Estimated by a model fitted to DFT

{"formula": "wurtzite AlN", "case": "1NN complex of a single Cl atom replacing N with Sn at a site normally held by Al", "xc": "ML-HSE06", "remark": "shallow levels aren't counted", "+3/+1 level, VBM-referenced [eV]": 2.77}
{"formula": "monoclinic ZrO2", "case": "nearest-neighbour configuration of Ta at a site normally held by Zr and a single Cl interstitial", "xc": "ML-estimated HSE06", "binding energy with pair and constituents neutral [eV]": 1.33}
{"formula": "zinc-blende GaAs", "case": "first-neighbour pair formed by the Ni_i defect and the Re_Ga substitutional defect", "xc": "ML-HSE06", "binding energy of the pair in charge state -1 [eV]": 0.4}
{"formula": "bixbyite Y2O3", "case": "S_O-Zn_Y complex", "xc": "ML-HSE06", "binding energy (positive if they attract) (between neutral defects) [eV]": 2.04}
{"formula": "orthorhombic Si2N2O", "case": "K in place of one Si atom beside F substituting for O", "xc": "ML-estimated HSE06", "remark": "shallow levels aren't counted", "thermodynamic charge transition level (-2/-4) from the valence band [eV]": 6.04}
{"formula": "fluorite CaF2", "case": "Li_Ca substitution next to tellurium on the fluorine site", "xc": "ML-HSE06", "binding energy (positive if they attract) (Li_Ca(-1) + Te_F(0) → Li_Ca–Te_F(-1)) [eV]": 1.28}
{"formula": "wurtzite GaN", "sg": "P63mc", "case": "silver atom occupying a gallium site next to a carbon atom occupying a nitrogen site", "xc": "ML-HSE06", "binding energy with pair and constituents neutral [eV]": 1.14}
{"formula": "polar orthorhombic HfO2", "case": "interstitial Mn atom directly beside W at a site normally held by Hf", "xc": "surrogate HSE06", "charge-conserving binding energy for W_Hf(-1) + Mn_i(-1) → W_Hf–Mn_i(-2) [eV]": 0.87}
{"formula": "β-Si3N4", "sg": "P63/m", "case": "Ga replacing a N atom next to an In_Si substitution", "xc": "estimated HSE06", "binding energy (positive if they attract) (Fermi level at the valence band's top) [eV]": 3.61}
{"formula": "quartz-type GeO2", "case": "Ca on the Ge sublattice adjacent to the O_i defect", "xc": "ML-predicted HSE06", "remark": "shallow levels aren't counted", "position of the -1/-2 level above the VBM [eV]": 3.63}
{"formula": "4H-SiC", "case": "nearest-neighbor pair of Sb at a C site and Mg replacing a Si atom", "xc": "surrogate HSE06", "remark": "shallow levels aren't counted", "+1/0 level, VBM-referenced [eV]": 0.84}
{"formula": "alpha-quartz SiO2", "sg": "P3221", "case": "F substituting for O next to Sr in place of one Si atom", "xc": "ML-HSE06", "binding energy (positive if they attract) (F_O(-1) + Sr_Si(-2) → F_O–Sr_Si(-3)) [eV]": -0.03}